Machine-learning estimates, not calculations

Calculations on Ni(111)/Rb2PtS2(011) with ML-predicted r2SCAN+rVV10 (remark: this method failed a lab check: work of separation) yield a work of separation of 1.08 J/m². Calculations on Co2MnSi(110)/AlTaO4(010) with ML-predicted r2SCAN+rVV10 (remark: this method failed a lab check: work of separation) yield a work of separation of 1.02 J/m². Calculations on YB12(110)/Ni2Ge(001) with ML-predicted r2SCAN+rVV10 yield a work of separation of 4.37 J/m². With ML-predicted r2SCAN+rVV10, we obtain for VSi2(0001) (C40 structure) with a Mg(0001) overlayer (remark: this method has passed no lab check, and failed one on pairs that react) a work of separation of 1.95 J/m². Calculations on ScAl3(111)/TmAu(111) with ML-predicted r2SCAN+rVV10 yield a work of separation of 2.34 J/m². With ML-predicted r2SCAN+rVV10, we obtain for Cr3Si(100)/ZnSe2(100) (remark: this method failed a lab check: work of separation) a work of separation of 3.33 J/m². Calculations on C2/m TaAs2(20-1) on R-3m PdCoO2(01-12) with ML-predicted r2SCAN+rVV10 yield a work of separation of 1.6 J/m². Calculations on MgSiAs2(100)/ilmenite-type CaSnO3(01-12) with ML-predicted r2SCAN+rVV10 yield a work of separation of 1.69 J/m². Calculations on CaTiO3(010)/Y3TaO7(010) with ML-predicted r2SCAN+rVV10 yield a work of separation of 1.37 J/m². With ML-predicted r2SCAN+rVV10, we obtain for ZrH2(101)/La2Pd2O5(100) (remark: this method failed a lab check: work of separation) a work of separation of 1.39 J/m². Calculations on F-43m ScNiSb(110) on I-4 ZnIn2Te4(100) with ML-predicted r2SCAN+rVV10 yield a work of separation of 1.22 J/m². With ML-predicted r2SCAN+rVV10, we obtain for Bi2SiO5(100)/CuBr(110) a work of separation of 0.77 J/m². Calculations on Na2PtO2(010)/InSb(100) with ML-predicted r2SCAN+rVV10 yield a work of separation of 0.79 J/m². Calculations on WC(11-20)/YB4(100) with ML-predicted r2SCAN+rVV10 yield a work of separation of 2.79 J/m². With ML-predicted r2SCAN+rVV10, we obtain for Pbcn Mo2C(010) on Fm-3m PrH2(111) a work of separation of 2.95 J/m². Calculations on Ba2ZnAs2(010)/MgWO4(010) with ML-predicted r2SCAN+rVV10 yield a work of separation of 0.89 J/m². Calculations on P4/nmm SmSF(001) on Pnma YScO3(100) with ML-predicted r2SCAN+rVV10 yield a work of separation of 1 J/m². Calculations on Nb6C5(021)/YGe(010) with ML-predicted r2SCAN+rVV10 yield a work of separation of 2.46 J/m². With ML-predicted r2SCAN+rVV10, we obtain for Ag3Sn(001)/AuSn(0001) a work of separation of 1.83 J/m². Calculations on GaAs(100)/KMgF3(110) with ML-predicted r2SCAN+rVV10 yield a work of separation of 0.46 J/m². Calculations on In(001)/Te2SO7(110) with ML-predicted r2SCAN+rVV10 (remark: this method failed a lab check: work of separation) yield a work of separation of 0.52 J/m². Calculations on B-terminated TiB2(0001) (aluminium diboride structure) with an Au(001) overlayer with ML-predicted r2SCAN+rVV10 (remark: this method has passed no lab check, and failed one on pairs that react) yield a work of separation of 2.94 J/m². Calculations on Nb3Sn(111)/NiTe2(0001) with ML-predicted r2SCAN+rVV10 yield a work of separation of 2.46 J/m². With ML-predicted r2SCAN+rVV10, we obtain for Os(0001)/Sr3Sn2O7(100) (remark: this method failed a lab check: work of separation) a work of separation of 0.9 J/m². Calculations on I4/mcm CuAl2(110) on P63/mcm Y5Si3(0001) with ML-predicted r2SCAN+rVV10 yield a work of separation of 2.9 J/m². With ML-predicted r2SCAN+rVV10, we obtain for Ti2N(210)/MnPt(110) a work of separation of 3.71 J/m². Calculations on Pmmn TaNi3(010) on P63/mmc Mg(10-10) with ML-predicted r2SCAN+rVV10 yield a work of separation of 3.37 J/m². Calculations on Pt2Si(100)/Ge3N4(10-10) with ML-predicted r2SCAN+rVV10 (remark: this method failed a lab check: work of separation) yield a work of separation of 2.6 J/m². Calculations on K2Te(110)/ilmenite-type CaSnO3(10-14) with ML-predicted r2SCAN+rVV10 yield a work of separation of 0.89 J/m². With ML-predicted r2SCAN+rVV10, we obtain for Pd4S(110)/TiW(100) [bcc (100)] a work of separation of 4.91 J/m². Calculations on NbSi2(11−21) (C40 structure) with a K(110) overlayer with ML-predicted r2SCAN+rVV10 (remark: this method has passed no lab check, and failed one on pairs that react) yield a work of separation of 1.01 J/m². Calculations on Mg(10-10)/Pt2Si(101) with ML-predicted r2SCAN+rVV10 yield a work of separation of 2.61 J/m².